RbNdPdSe$_{3}$ (space group C2/m) / ML-r2SCAN / electron Frohlich coupling: 1.72
tungsten dioxydiiodide (space group Pmc2$_{1}$) / ML-r2SCAN+rVV10 and r2SCAN / electron Frohlich coupling: 0.91
MgGa$_{2}$Te$_{4}$ (space group I$\bar{4}$) / ML-r2SCAN+rVV10 and r2SCAN / electron Frohlich coupling: 0.48
CdBe$_{2}$Se$_{3}$ (space group Cc) / ML-r2SCAN / electron Frohlich coupling: 0.53
BaAg$_{2}$SiSeS$_{3}$ (space group P1) / ML-r2SCAN / electron Frohlich coupling: 1.19
RbBiP$_{2}$S$_{6}$ (space group P2$_{1}$) / ML-r2SCAN / electron Frohlich coupling: 4.1
C$_{15}$H$_{12}$ClNO$_{2}$ (space group C2) / ML-r2SCAN / electron Frohlich coupling: 3.58
Sc$_{2}$ZnO$_{4}$ (space group I4/mmm) / ML-r2SCAN / electron Frohlich coupling: 2.05
Pr2Se2S (space group Immm) / ML-r2SCAN / electron Frohlich coupling: 1.35
Mg16Te7Se7S2 (space group C2/c) / ML-r2SCAN / electron Frohlich coupling: 1.05
ZnCl2 (space group R-3m) / ML-r2SCAN+rVV10 and r2SCAN / electron Frohlich coupling: 2.17
BeZn4Te5 (space group P3m1) / ML-r2SCAN+rVV10 and r2SCAN / electron Frohlich coupling: 0.298
Na$_{3}$USn$_{2}$S$_{6}$ (space group Pc) / ML-r2SCAN / electron Frohlich coupling: 5.3
BaGaAlSe$_{4}$ (space group P4/nbm) / ML-r2SCAN+rVV10 and r2SCAN / electron Frohlich coupling: 1.09
Nd$_{6}$ZnGe$_{2}$S$_{14}$ (space group P3) / ML-r2SCAN / electron Frohlich coupling: 1.72
CsZr$_{4}$Ga$_{3}$As$_{2}$Se$_{8}$S$_{2}$ (space group Cm) / ML-r2SCAN / electron Frohlich coupling: 1.32